- BiTeO4 (C2/c): ML-r2SCAN plasma frequency ω_p 2.33 eV
- Ti4ZnAl11 (P4mm, tetragonal): ML-r2SCAN, from the Fermi surface directionally averaged Drude plasma energy 3.45 eV
- Ti3NbTe6 (R-3, rhombohedral): ML-r2SCAN plasma frequency ω_p 1.65 eV
- Zr2Nb4In (Cmmm, orthorhombic): ML-r2SCAN+rVV10 plasma frequency ω_p 4.23 eV
- GeAgRu2 (C2, monoclinic): ML-r2SCAN plasma frequency ω_p 3.47 eV
- Ba3O2Br (P3m1, trigonal): ML-r2SCAN r2SCAN plasma frequency 1.77 eV
- CrPd3Pt4 (I4/mmm, tetragonal): ML-r2SCAN plasma frequency ω_p 4.77 eV
- URuGe (I4/m): ML-r2SCAN plasma frequency ω_p 1.46 eV
- Sc8Pb3AsTe4 (R-3m, rhombohedral): ML-r2SCAN plasma frequency ω_p 2.73 eV
- Au3GeSb (C2/m, monoclinic): ML-r2SCAN plasma frequency ω_p 4.78 eV
- LaTc2Ge2 (I4/mmm, tetragonal): ML-r2SCAN plasma frequency ω_p 3.75 eV
- Sr4Ni3Ir3Rh18 (R-3m, rhombohedral): ML-r2SCAN plasma frequency ω_p 3.23 eV
- Sr2Ge4PdAu (Cmcm, orthorhombic): ML-r2SCAN plasma frequency ω_p 4.00 eV
- MnFe3Co4 (R32, rhombohedral): ML-r2SCAN plasma frequency ω_p 5.61 eV
- IrLi3Ti4 (P4/mmm, tetragonal): ML-r2SCAN plasma frequency ω_p 2.52 eV
- Tm3HfSi6Os2 (Imma, orthorhombic): ML-r2SCAN, from the Fermi surface directionally averaged Drude plasma energy 2.41 eV
- YSi8Ni7Pd14O2 (P1): ML-r2SCAN plasma frequency ω_p 2.33 eV
- ZnPd10Ru2Pt4Au3 (P4/mbm, tetragonal): ML-r2SCAN plasma frequency ω_p 3.92 eV
- Al8Pb3Te4O (R-3m, rhombohedral): ML-r2SCAN plasma frequency ω_p 2.79 eV
- V2Co9Zn (P4/mmm, tetragonal): ML-r2SCAN, from the Fermi surface directionally averaged Drude plasma energy 3.43 eV
- NbMo3B4 (Amm2, orthorhombic): ML-r2SCAN plasma frequency ω_p 5.53 eV
- Y2Co5Sb2 (P4/mmm): ML-r2SCAN plasma frequency ω_p 2.63 eV
- Sr2Pt3Zn (R-3m, rhombohedral): ML-r2SCAN plasma frequency ω_p 4.06 eV
- AgAu5 (C2/m, monoclinic): ML-r2SCAN plasma frequency ω_p 8.33 eV